| compound | space group | functional | result |
|---|---|---|---|
| Al5 Mn2 Sc1 | I4/mmm, #139 | ML-r2SCAN | plasma frequency 3.11 eV |
| Pd15Sn4Te | P4/mmm | ML-r2SCAN | plasma frequency 2.34 eV |
| Ga5 Pd1 | Cmmm, #65 | ML-r2SCAN | plasma frequency 7.78 eV |
| LaPt2Ge2 | I4/mmm | ML-r2SCAN | plasma frequency 5.16 eV |
| Fe1 Pd3 Pt12 | P4/mmm, #123 | ML-r2SCAN | plasma frequency 5.57 eV |
| Y2Ir2Pd | P4/mbm | ML-r2SCAN | plasma frequency 3.10 eV |
| tantalum ditelluride | R3m, #160 | ML-r²SCAN+rVV10 | plasma frequency 2.16 eV |
| In5 Ir4 Mg5 Y2 | P212121, #19 | ML-r2SCAN | plasma frequency 2.69 eV |
| N2 Rh1 Sr2 | I4/mmm, #139 | ML-r2SCAN | plasma frequency 1.71 eV |
| Hf1 Mg1 Mo1 Pt1 | F-43m, #216 | ML-r2SCAN | plasma frequency 3.77 eV |
| Al1 Au1 Cu2 Sc4 | R-3m, #166 | ML-r2SCAN | plasma frequency 3.73 eV |
| Ca2 Hg1 Y1 | P63/mmc, #194 | ML-r²SCAN, from the Fermi surface | ⟨ω_p⟩ 2.28 eV |